This document contains no calculations or measurements, only machine-learned estimates of what each named method would give. Some random noise has been added.

Note on one nitrogen atom in an interstitial position at the boundary between Si(111) and a film of PtGa2 (fluorite type) (remark: an idealized interface): segregation energy per atom (most stable interface position minus a position inside the semiconductor) with ML-predicted r2SCAN is about -1.2 eV.
Applied to selenium occupying one Si site located at the Si(110)/Zr5Ge3 boundary (remark: an idealized interface), ML-predicted r2SCAN gives the best-site segregation energy (interface minus semiconductor interior) as about -2.2 eV.
When a single hydrogen interstitial at the interface of Ge(001) with an overlayer of Ca5Ge3 (relaxed from COD 1525750) (remark: an idealized interface) is treated with ML-predicted r2SCAN, the interfacial segregation energy (energy at the preferred interface site, taking the semiconductor interior as zero) is about -1.27 eV.
The ML-predicted r2SCAN number for the segregation energy (best interface site versus semiconductor bulk, negative values favour pile-up) of the ZrGe2/SiGe(001) heterointerface hosting a substitutional aluminum atom (remark: an idealized interface) is -0.8 eV.
The ML-predicted r2SCAN value of the energy of segregation (dopant at the optimal interface site minus dopant in the semiconductor) for AuZn on Ge(001) with the P_Ge substitutional defect at the interface (remark: an idealized interface) is about -0.92 eV.
If you need the bulk-to-interface transfer energy (dopant energy at the best interface site minus that in the semiconductor) for a single nitrogen atom replacing Ge at the interface of Ge(001) with an overlayer of ScSi (remark: an idealized interface), ML-predicted r2SCAN gives -3.7 eV.
Result for a single niobium interstitial sitting between the ZrVSi film and the Si(110) surface (remark: an idealized interface), ML-predicted r2SCAN level, dopant segregation energy: -2.19 eV.
For the minimum segregation energy (interface minus semiconductor interior, at the most favourable site) of cobalt at an interstitial site at the interface of Si(111) with an overlayer of V3Sn (relaxed from COD 1540204) (remark: an idealized interface), ML-predicted r2SCAN yields about -2.22 eV.
In the case of an interface between Pd and SiGe(110) containing a single selenium atom replacing Si (remark: an idealized interface), the interface segregation energy (lowest-energy interface site minus semiconductor bulk site) from ML-predicted r2SCAN is -1.8 eV.
With ML-predicted r2SCAN, the best-site segregation energy for chromium at an interstitial site at the V3Ge/Si(111) interface (remark: an idealized interface) is -2.9 eV.
At the ML-predicted r2SCAN level, the bulk-to-interface transfer energy (dopant energy at the best interface site minus that in the semiconductor) for a single sulfur interstitial placed at the K-on-Si(111) interface (remark: an idealized interface) is -5.1 eV.
The ML-predicted r2SCAN functional places the interface segregation energy (referenced to the dopant inside the semiconductor, negative if the best interface site attracts it) for a single beryllium atom replacing Si where NbPtSi (relaxed from COD 1522281) meets Si(001) (remark: an idealized interface) at about -2.26 eV.
In the case of an extra boron atom between lattice sites at the Si(110) face beneath a layer of Ti3Ir (relaxed from COD 1537950) (remark: an idealized interface), the interfacial dopant segregation energy from ML-predicted r2SCAN is -4.3 eV.
